Machine-learning estimates, not calculations

orthorhombic HfTe5(010)/trigonal La2O3(0001)
functional: ML-r2SCAN+rVV10
remark: this method failed a lab check: work of separation
work of separation: 0.3 J/m²

I4/mmm Ca4As2O(101) on F-43m GaN(110)
functional: ML-r2SCAN+rVV10
work of separation: 1.4 J/m²

tetragonal RuIn3(101)/cubic SrZrO3(110)
functional: ML-r2SCAN+rVV10
work of separation: 1 J/m²

Pm-3m Ca3BiN(110) on F-43m LuNiSb(110)
functional: ML-r2SCAN+rVV10
work of separation: 1.1 J/m²

tetragonal ZrAl3(101)/cubic LiI(110)
functional: ML-r2SCAN+rVV10
remark: this method failed a lab check: work of separation
work of separation: 0.4 J/m²

Re(0001) on a scheelite-type LiYF4(101) substrate
functional: ML-r2SCAN+rVV10
remark: this method failed a lab check: a work of adhesion's change between two substrates
work of separation: 0.5 J/m²

tetragonal Ni3P(101)/orthorhombic CsS(010)
functional: ML-r2SCAN+rVV10
remark: this method failed a lab check: work of separation
work of separation: 1.3 J/m²

hexagonal Nb2AlC(0001)/tetragonal K2HgO2(001)
functional: ML-r2SCAN+rVV10
remark: this method failed a lab check: work of separation
work of separation: 0.6 J/m²

Pnma TiB(101) on Fm-3m Ca(100)
functional: ML-r2SCAN+rVV10
work of separation: 2.3 J/m²

orthorhombic Cr3C(010)/monoclinic SrGa4O7(110)
functional: ML-r2SCAN+rVV10
remark: this method failed a lab check: work of separation
work of separation: 2.7 J/m²

hexagonal MoN(10-10)/orthorhombic PdSe2(001)
functional: ML-r2SCAN+rVV10
remark: this method failed a lab check: work of separation
work of separation: 1.5 J/m²

Pm-3m YbPd(110) on Pnnm CaBr2(110)
functional: ML-r2SCAN+rVV10
remark: this method failed a lab check: work of separation
work of separation: 0.7 J/m²